Compound, Space group, Case, Method, Remark, Result
B4Zr3, Immm, -, ML-r2SCAN, -, bulk modulus B 200 GPa
BiO6PPb, P2_1, -, ML-r2SCAN, without LO-TO splitting, maximum zone-center phonon frequency (no LO-TO splitting) 1024 1/cm
film of Li2Te (111) [Fm-3m] on SnO2 (110) [P4_2/mnm], -, -, ML-r2SCAN+rVV10 with HSE06 band edges, -, valence band offset E_v(Li2Te) − E_v(SnO2) 2.90 eV
single-layer Bi2Te3/In (001) interface, -, -, ML-r2SCAN+rVV10 with HSE06 band edges, this method failed a lab check, φ_Bn -0.75 eV
HfPt2Cu, P4/mmm, -, ML-r2SCAN, -, heat of formation -0.85 eV per atom
Ba2PtH4, I4/mmm, (101) surface, ML-r2SCAN+rVV10, -, γ_surf 0.58 J/m2
Cd6Ir4Mg3S2, R3m, -, ML-r2SCAN, -, plasma frequency ω_p 3.50 eV
Ba3CaO9U2, P-3m1, -, ML-r2SCAN+U, -, modulus of rigidity (G) 60 GPa
Cd3BeSe4, I-42m, -, ML-r2SCAN, -, average linear thermal expansivity at T = 300 K 6.3 ppm/K
(10-2)-oriented Ca2I3MgP surface, Pm, -, ML-r2SCAN+rVV10, -, γ_surf 0.36 J/m2
"CdxMg1−xS (x = 0.1875)/Au, coherently strained to (001)-oriented In0.25Ga0.75As", -, -, ML-HSE06 + spin-orbit coupling, this method failed a lab check, valence band offset E_v(Cd0.1875Mg0.8125S) − E_v(Au) -1.57 eV
C14H18N2O, P-1, "N on the C site, in the growth regime where the defect forms most readily", ML-r2SCAN with HSE06 band edges, further charges may be stable, midgap formation energy 1.21 eV